Surrogate-model predictions

Within surrogate r²SCAN+rVV10, a film of CsS(010) on potassium chloride (100) is found to have a work of separation of 0.2 J/m². lithium(110) deposited on Mg-terminated aluminium diboride-type magnesium diboride (0001) was studied in surrogate r²SCAN+rVV10 (remark: this method has passed no lab check, and failed one on pairs that react), where its work of separation equals 1.4 J/m². Within surrogate r²SCAN+rVV10, a film of hafnium carbide (100) on thallium indium disulfide (0001) (remark: this method failed a lab check: work of separation) is found to have a work of separation of 0.4 J/m². Within surrogate r²SCAN+rVV10, P-3m1 Co2AlSi2(0001) on Fm-3m Fe3Si(100) is found to have a work of separation of 4.1 J/m². P21/c LaVO4(001) on F-43m InSb(110) was studied in surrogate r²SCAN+rVV10, where its work of separation equals 0.5 J/m². P-3m1 SrMg2Sb2(10-11) on Cmce BaSiN2(010) was studied in surrogate r²SCAN+rVV10, where its work of separation equals 0.6 J/m². a film of tetragonal lead titanate (100) on AlInP2(001) [zincblende (100)] was studied in surrogate r²SCAN+rVV10, where its work of separation equals 1.2 J/m². a film of V3Sn(111) on β-W(111) was studied in surrogate r²SCAN+rVV10, where its work of separation equals 6.3 J/m².